Machine-learning estimates, not calculations

At the surrogate HSE06 level, the Cu$_\text{i}$-H$_\text{i}$ complex in beta-silicon carbide shows a binding energy of the complex (positive = bound) for neutral defects of 2.11 eV.

According to estimated HSE06, the Y$_\text{Ga}$-Fe$_\text{i}$ complex in zincblende gallium phosphide has a binding energy of the complex (positive = bound) for (Y$_\text{Ga}$–Fe$_\text{i}$) (q = +1) formed from Y$_\text{Ga}$ (q = 0) + Fe$_\text{i}$ (q = +1) of 0.18 eV.

According to ML-r2SCAN, W migration by the vacancy mechanism in Y2O3 (Ia-3) (bixbyite, on Y's site, paired with a vacancy of Y, charge 0) has a migration barrier of 3.41 eV.

According to surrogate HSE06, Zn on Si's site next to interstitial H in zinc-blende SiGe (F-43m) (an ordered alloy) has a binding energy of the complex (positive = bound) for neutral defects of 1.66 eV.

According to ML-HSE06, Hf on In's site next to La on In's site in CuAu-I ordered InGaAs2 (P-4m2) (an ordered alloy) has a binding energy of the complex (positive = bound) for E$_{F}$ = E$_{v}$ + E$_{g}$/2 of 0.04 eV.

At the ML-predicted HSE06 level, La on Ca's site next to Si on Ca's site in CaF2 (Fm-3m) shows a binding energy of the complex (positive = bound) for (La$_\text{Ca}$–Si$_\text{Ca}$) (q = +1) formed from La$_\text{Ca}$ (q = +1) + Si$_\text{Ca}$ (q = 0) of 0.37 eV.

At the ML-predicted HSE06 level, Mn on Al's site next to interstitial N in wurtzite AlN (P63mc) shows a binding energy of the complex (positive = bound) for n-type limit, E$_{F}$ = E$_{c}$ of -0.81 eV.

According to ML-predicted HSE06, the Al$_\text{Si}$-Na$_\text{i}$ complex in diamond cubic silicon has a binding energy of the complex (positive = bound) for neutral defects of 1.71 eV.

At the ML-r2SCAN level, Zr$_\text{i}$ diffusion in zincblende zinc selenide (q=+2) shows a migration barrier of 1.34 eV.

At the surrogate HSE06 level, a boron atom occupying a zinc lattice site adjacent to a scandium atom occupying an indium lattice site in indium gallium zinc oxide (P2/m, #10) (alloy with ordered site occupancy) shows a binding energy of the complex (positive = bound) for (B$_\text{Zn}$–Sc$_\text{In}$) (q = +1) formed from B$_\text{Zn}$ (q = +1) + Sc$_\text{In}$ (q = 0) of 0.07 eV.

At the ML-HSE06 level, Hf on Zn's site next to Nb on Zn's site in wurtzite ZnO (P63mc) (remark: shallow levels aren't counted) shows a (+5/+4) level's depth below the conduction band minimum of 1.58 eV.

According to estimated HSE06, the Mg$_\text{Al}$-Li$_\text{i}$ complex in theta-alumina (remark: shallow levels aren't counted) has a (+1/0) level relative to the valence band maximum of 0.12 eV.

At the surrogate HSE06 level, the Al$_\text{Hf}$-Lu$_\text{Hf}$ complex in baddeleyite-type hafnium oxide (remark: shallow levels aren't counted) shows a (0/−2) level relative to the valence band maximum of 1.43 eV.

At the surrogate HSE06 level, the Li$_\text{La}$-Fe$_\text{i}$ complex in hexagonal lanthanum oxide shows a binding energy of the complex (positive = bound) for (Li$_\text{La}$–Fe$_\text{i}$) (q = -1) formed from Li$_\text{La}$ (q = -2) + Fe$_\text{i}$ (q = +1) of 1.08 eV.

At the ML-HSE06 level, the Be$_\text{In}$-Nb$_\text{In}$ complex in bixbyite indium oxide (No. 206) shows a binding energy of the complex (positive = bound) for Fermi level at the host's own trapped hole's level of -0.37 eV.

According to ML-estimated HSE06, Sr on Si's site next to interstitial Li in alpha-quartz SiO2 (P3221) has a binding energy of the complex (positive = bound) for neutral defects of 7.1 eV.

At the ML-estimated HSE06 level, the Al$_\text{W}$-Li$_\text{W}$ complex in 2H-tungsten disulfide (No. 194) (remark: shallow levels aren't counted) shows a (−1/−2) level relative to the valence band maximum of 0.56 eV.

At the surrogate HSE06 level, N on Ge's site next to Te on Ge's site in diamond-cubic Ge (Fd-3m) shows a binding energy of the complex (positive = bound) for neutral defects of 2.14 eV.

At the estimated HSE06 level, Cl on O's site next to interstitial Li in monoclinic ZrO2 (P21/c) (remark: shallow levels aren't counted) shows a (+2/+1) level relative to the valence band maximum of 4.66 eV.

At the ML-estimated HSE06 level, the Ba$_\text{Mg}$-Na$_\text{Mg}$ complex in B1 magnesium oxide (remark: shallow levels aren't counted) shows a (0/−1) level relative to the valence band maximum of 1.06 eV.

According to ML-estimated HSE06, the Zn$_\text{La}$-Fe$_\text{i}$ complex in rhombohedral lanthanum aluminate (No. 167) (remark: shallow levels aren't counted) has a (−1/−2) level relative to the valence band maximum of 4.95 eV.

According to ML-predicted r2SCAN, Va$_\text{W}$-mediated As$_\text{W}$ diffusion in bcc tungsten has a migration barrier of 2.11 eV.

At the estimated HSE06 level, the As$_\text{Ga}$-Li$_\text{Ga}$ complex in monoclinic gallium oxide shows a binding energy of the complex (positive = bound) for n-type limit, E$_{F}$ = E$_{c}$ of 0.23 eV.

At the ML-estimated HSE06 level, Al$_\text{i}$ diffusion in zincblende indium phosphide (q=+1) shows a migration barrier of 1.25 eV.

At the ML-predicted HSE06 level, the Li$_\text{Ti}$-Va$_\text{O}$ complex in antiferrodistortive strontium titanate shows a binding energy of the complex (positive = bound) for (Li$_\text{Ti}$–Va$_\text{O}$) (q = -1) formed from Li$_\text{Ti}$ (q = -3) + Va$_\text{O}$ (q = +2) of 0.59 eV.

According to ML-estimated HSE06, the N$_\text{O}$-N$_\text{O}$ complex in rutile tin dioxide (remark: shallow levels aren't counted) has a (+4/+3) level relative to the valence band maximum of 1.19 eV.

According to ML-estimated HSE06, Ca on Ga's site next to Sn on Ga's site in zinc-blende GaAs (F-43m) has a binding energy of the complex (positive = bound) for neutral defects of 1.61 eV.

At the surrogate HSE06 level, the S$_\text{O}$-Sc$_\text{Be}$ complex in wurtzite beryllium oxide shows a binding energy of the complex (positive = bound) for (S$_\text{O}$–Sc$_\text{Be}$) (q = -1) formed from S$_\text{O}$ (q = 0) + Sc$_\text{Be}$ (q = -1) of 1.2 eV.

At the ML-predicted HSE06 level, the Ni$_\text{i}$-O$_\text{i}$ complex in carbon (No. 227) shows a binding energy of the complex (positive = bound) for (Ni$_\text{i}$–O$_\text{i}$) (q = -1) formed from Ni$_\text{i}$ (q = -1) + O$_\text{i}$ (q = 0) of 2.34 eV.

At the ML-predicted r2SCAN level, Si$_\text{i}$ diffusion in zincblende zinc sulfide (q=+4) shows a migration barrier of 2.07 eV.

At the ML-predicted HSE06 level, the Al$_\text{Zr}$-W$_\text{Zr}$ complex in ordered Hf$_{0.5}$Zr$_{0.5}$O$_{2}$ (No. 7) (ordered alloy) (remark: shallow levels aren't counted) shows a (−4/−5) level relative to the valence band maximum of 5.45 eV.

At the ML-HSE06 level, the P$_\text{O}$-N$_\text{i}$ complex in rutile germanium dioxide (No. 136) shows a binding energy of the complex (positive = bound) for (P$_\text{O}$–N$_\text{i}$) (q = +6) formed from P$_\text{O}$ (q = +5) + N$_\text{i}$ (q = +1) of 0.77 eV.